Rough figures, taken from calculations and perturbed at random.

When a vacant Se site complexed with a vacant Se site (Va_Se–Va_Se) in ZnSe (zinc selenide) is treated with approximate HSE06, the metastable transition level below conduction band (+3/+2) is 2.2 eV.
Approximate HSE06 metastable transition level below conduction band (+3/+2) for Si substituting for Y complexed with the O self-interstitial (Si_Y–O_i) in cubic Y2O3 (remark: the host may rearrange around Si_Y–O_i(+3)): 4.95 eV.
Result for S on O's site next to interstitial N in monoclinic HfO2 (P21/c) (remark: S_O–N_i(+3) can rearrange into a lower defect; S_O–N_i can rearrange into a lower defect; a level of S_O–N_i may be missing), approximate HSE06 level, metastable transition level below conduction band (+4/+3): 4.26 eV.
For a system consisting of C substituting for O complexed with C substituting for O (C_O–C_O) in sapphire (Al2O3) (remark: C_O–C_O(+4) may not be converged; the host may rearrange around C_O–C_O(+4); a level of C_O–C_O may be missing), the approximate HSE06 metastable transition level below conduction band (+4/+3) is about 5.42 eV.
